Rough figures, taken from calculations and perturbed at random.

In approximate r²SCAN, the metastable (1-/0) CTL above the VBM associated with the F(N)–Be(Ga) complex in gallium nitride is 2.17 eV.
In the case of diffusion of the Zr(Ti)-v(Ti) complex in anatase titanium dioxide (q = -4) (remark: The r2SCAN search in 96 sites also met a path whose top is at only about 2.0 eV), the max. ETS over solute jumps from approximate HSE is about 2.69 eV.
Turning to the N(O)–B(Mg) complex in magnesium oxide, the approximate r²SCAN (2-/0) CTL above the VBM amounts to about 5.29 eV.
What does approximate r²SCAN+rVV10 with HSE06 band edges give for the valence band offset of Bi2Te3 with respect to Cu3PSe4 of a rhombohedral Bi2Te3(0001)/enargite-type Cu3PSe4(010) stack? -0.38 eV.
What does approximate r²SCAN give for the E_form(vacancy) of Mn migration by the vacancy mechanism in Pt (Fm-3m, fcc, on Pt's site, paired with a vacancy of Pt) (remark: In r2SCAN the guest polarises the host, so that the supercell has 16 Bohr magnetons at the lowest form, and 8 at the saddle)? 0.6 eV.
